compound; space group; theory; result
La4Hf3O12; P-1; ML-r2SCAN meta-GGA; stiffness coefficient c12 113 GPa
KLiHgTe2; C2/m; ML-r2SCAN+rVV10; hole DOS mass mdh 1.39 m_0
BeSnP2O8; C2; ML-r2SCAN meta-GGA; stiffness coefficient c44 48.2 GPa
MoAl2Pd6; C2/m; ML-r2SCAN meta-GGA; maximum plasma energy ħω_p 4.40 eV